Calculated results with some random noise added

When a Si-on-As substitution adjacent to a Si-on-As substitution in c-BAs is calculated with approximate HSE, the association energy (positive = bound) for Fermi level in the middle of the gap is -0.69 eV. When Mo on In's site next to interstitial H in bixbyite In2O3 (Ia-3) is calculated with approximate HSE, the association energy (positive = bound) for Fermi level in the middle of the gap is -0.78 eV. When H at an interstitial site adjacent to an O-site vacancy in wurtzite BeO is calculated with approximate HSE, the association energy (positive = bound) for V_O^0 + H_i^1- ⇌ (V_O–H_i)^1- is 1.16 eV. When N at an interstitial site adjacent to a Ta-on-Hf substitution in monoclinic HfO2 (P21/c) is calculated with approximate HSE (remark: Ta_Hf–N_i can rearrange into a lower defect; N_i(-3) can rearrange into a lower defect; the host may rearrange around N_i(-3); N_i can rearrange into a lower defect), the association energy (positive = bound) for Ta_Hf^0 + N_i^3- ⇌ (Ta_Hf–N_i)^3- is 0.02 eV.